Surrogate-model predictions

L12 ThRh3(100)/monoclinic ZrTe3(001) stack by surrogate r2SCAN+rVV10 → work of separation 2.47 J/m^2
orthorhombic Cu2SnTe3(101)/A-Nd2O3(0001) stack by surrogate r2SCAN+rVV10 (remark: this method failed a lab check: work of separation) → work of separation 0.56 J/m^2
cubic ThO2(111)/cubic RuSi(100) stack by surrogate r2SCAN+rVV10 → work of separation 1.39 J/m^2
cubic ScSb(100)/body-centered cubic Nb(110) stack by surrogate r2SCAN+rVV10 → work of separation 2.45 J/m^2
Zn(0001)/InTaO4(−111) by surrogate r2SCAN+rVV10 (remark: this method failed a lab check: a work of adhesion's change between two substrates) → work of separation 0.74 J/m^2
P6/mmm La10Si8O3(10-10) on P4/nmm InBi(102) by surrogate r2SCAN+rVV10 → work of separation 1.66 J/m^2
cubic TaIr3(110)/trigonal Ag2BaS2(0001) stack by surrogate r2SCAN+rVV10 (remark: this method failed a lab check: work of separation) → work of separation 2.29 J/m^2
Pd(001)/MgF2(100) by surrogate r2SCAN+rVV10 (remark: this method failed a lab check: a work of adhesion's change between two substrates) → work of separation 0.45 J/m^2
Cu(111)/PtSi(210) by surrogate r2SCAN+rVV10 (remark: this method has passed no lab check, and failed one on pairs that react) → work of separation 2.7 J/m^2
Fm-3m Rb2PtCl6(110) on P21/m ZrS3(001) by surrogate r2SCAN+rVV10 → work of separation 0.17 J/m^2
rhombohedral InF3(10-14)/cubic Sc4C3(100) stack by surrogate r2SCAN+rVV10 → work of separation 3.28 J/m^2
In(101) on AlF3(01−12) (rhombohedral trifluoride structure) by surrogate r2SCAN+rVV10 (remark: this method failed a lab check: a work of adhesion's change between two substrates) → work of separation 0.26 J/m^2
Cmcm HfTe5(010) on P63/mmc Ti2AlN(0001) by surrogate r2SCAN+rVV10 → work of separation 2.2 J/m^2
hexagonal Ru(10-11)/cementite-type Cr3C(001) stack by surrogate r2SCAN+rVV10 → work of separation 6.14 J/m^2
orthorhombic SrSi6N8(010)/wolframite-type InNbO4(010) stack by surrogate r2SCAN+rVV10 → work of separation 1.57 J/m^2
body-centered cubic Mo(100)/hexagonal SrPd5(10-10) stack by surrogate r2SCAN+rVV10 → work of separation 4.53 J/m^2